Properties predicted by machine learning for materials that may not exist (not simulated directly).

CsGe5Nb3 (P6/mmm), neutral missing Ge atom, Ge-rich chemical potentials
functional: ML-r2SCAN meta-GGA
ΔEf: 1.23 eV

a-Mg0.8Sc0.2O1.1–GaN interface
functional: ML-r²SCAN with hybrid band edges
remark: a learned potential made the glass; this method failed a lab check
conduction-edge offset (Mg0.8Sc0.2O1.1 relative to GaN): 1.15 eV

YRh deposited on diamond(001)
functional: ML-r²SCAN with HSE06 band edges
remark: this method failed a lab check
barrier height ΦBn: 4.45 eV

Ba8Ge2Te3Se11O6 (Pnnm)
functional: ML-HSE06 hybrid DFT
predicted band gap: 2.07 eV

PbZrxTi1−xO3 (x = 0.25)/K0.5Na0.5Ta0.5Sb0.5O3 interface on a (001) LaInO3 substrate
functional: an ML model of a dielectric-dependent hybrid + SOC
remark: this method failed a lab check
VBO (PbZr0.25Ti0.75O3 − K0.5Na0.5Ta0.5Sb0.5O3): 1.19 eV

GaTa3N6 (P-1), Zn on Ga's site
functional: ML-r²SCAN with HSE06 band edges
remark: further charges may be stable
acceptor level (-/0) above Ev: 0.24 eV

NiO4Sr3 (I4/mmm)
functional: ML-HSE06 hybrid DFT
ion-clamped dielectric constant: 3.84

B10GdHg3Ni12Ti3 (Amm2)
functional: ML-r2SCAN meta-GGA
modulus of rigidity (G): 71 GPa

O6RbSbSr3 (R-3c), (01-12) facet, from the bulk band edges
functional: ML-r2SCAN meta-GGA
E_vac − E_VBM: 3.17 eV

Hf4NiPd (F-43m), neutral missing Hf atom, Hf-rich chemical potentials
functional: ML-r2SCAN meta-GGA
ΔEf: 2.60 eV

As4BeLu6Se4 (P-42m), (110) facet
functional: ML-r²SCAN+rVV10
E_vac − E_VBM: 4.60 eV

BaSnxTi1−xO3 (x = 0.5)/LaxY1−xScO3 (x = 0.5) interface on a (001) BaSn0.5Ti0.5O3 substrate
functional: an ML model of a dielectric-dependent hybrid + SOC
remark: this method failed a lab check
VBO (BaSn0.5Ti0.5O3 − La0.5Y0.5ScO3): -0.19 eV